Estimated by a model fitted to DFT

According to ML-predicted r²SCAN+rVV10, the palladium monotelluride (10$\bar{1}$0)/hafnium(0001) interface has a work of separation of 3.18 J/m².
According to ML-predicted r²SCAN+rVV10, R-3m Y2C(0001) on 6H SiC(0001)A (remark: this method failed a lab check: work of separation) has a work of separation of 3.56 J/m².
According to ML-predicted r²SCAN+rVV10, the AuSn$_{4}$(010)/hafnium diboride (0001) interface has a work of separation of 3.32 J/m².
According to ML-predicted r²SCAN+rVV10, Fm-3m HgF2(111) on P4/mmm K2PdCl4(100) has a work of separation of 0.35 J/m².
At the ML-predicted r²SCAN+rVV10 level, the Pd$_{7}$Se$_{2}$(001)/boron phosphide (110) interface (remark: this method failed a lab check: work of separation) shows a work of separation of 2.15 J/m².
At the ML-predicted r²SCAN+rVV10 level, the hafnium(0001)/RbO(011) interface (remark: this method failed a lab check: work of separation) shows a work of separation of 0.5 J/m².
According to ML-predicted r²SCAN+rVV10, the copper(100)/germanium(110) interface (remark: this method failed a lab check: work of separation) has a work of separation of 2.35 J/m².
According to ML-predicted r²SCAN+rVV10, the tungsten disilicide (101)/molybdenum diphosphide (111) interface has a work of separation of 2.52 J/m².
At the ML-predicted r²SCAN+rVV10 level, I4/mcm Ta2Si(101) on Fm-3m HoAs(100) shows a work of separation of 2.09 J/m².
At the ML-predicted r²SCAN+rVV10 level, R-3m Sr3V2O8(01-12) on P63mc BeO(11-20) shows a work of separation of 0.78 J/m².
At the ML-predicted r²SCAN+rVV10 level, the pentatungsten trisilicide (100)/RbNdO$_{2}$(0001) interface (remark: this method failed a lab check: work of separation) shows a work of separation of 0.51 J/m².
According to ML-predicted r²SCAN+rVV10, the dimolybdenum nitride (100)/barium fluoride (111) interface (remark: this method failed a lab check: work of separation) has a work of separation of 0.72 J/m².
At the ML-predicted r²SCAN+rVV10 level, C2/m Ni3Sn4(100) on Fm-3m ZrC(100) shows a work of separation of 2.59 J/m².
According to ML-predicted r²SCAN+rVV10, the lanthanum tristannide (111)/palladium monosilicide (011) interface has a work of separation of 1.82 J/m².
According to ML-predicted r²SCAN+rVV10, R-3m Y2C(0001) on Pnnm NiSb2(101) has a work of separation of 2.63 J/m².
At the ML-predicted r²SCAN+rVV10 level, the sodium(110)/LaPd$_{3}$(110) interface shows a work of separation of 1.69 J/m².
At the ML-predicted r²SCAN+rVV10 level, the Ba$_{3}$SnO(100)/Sr$_{2}$ZnN$_{2}$(001) interface (remark: this method failed a lab check: work of separation) shows a work of separation of 1.26 J/m².
According to ML-predicted r²SCAN+rVV10, Pm-3m HfIr3(110) on Cmc21 Bi2SiO5(100) (remark: this method failed a lab check: work of separation) has a work of separation of 3.44 J/m².
At the ML-predicted r²SCAN+rVV10 level, the AuSn(10$\bar{1}$1)/iron monosilicide (100) interface (remark: this method failed a lab check: work of separation) shows a work of separation of 2.46 J/m².
According to ML-predicted r²SCAN+rVV10, the Gd$_{3}$GaO$_{6}$(110)/lithium chloride (100) interface has a work of separation of 0.74 J/m².
According to ML-predicted r²SCAN+rVV10, the rhodium silicide (100)/cubic gallium nitride (100) interface (remark: this method failed a lab check: work of separation) has a work of separation of 4.02 J/m².
At the ML-predicted r²SCAN+rVV10 level, the MgPd(111)/BaMg$_{2}$As$_{2}$(0001) interface (remark: this method failed a lab check: work of separation) shows a work of separation of 2.19 J/m².
At the ML-predicted r²SCAN+rVV10 level, the Pt$_{3}$Ge$_{2}$(001)/ScRh$_{3}$(100) interface shows a work of separation of 3.62 J/m².
At the ML-predicted r²SCAN+rVV10 level, the V$_{6}$Si$_{5}$(011)/hafnium disilicide (021) interface shows a work of separation of 2.83 J/m².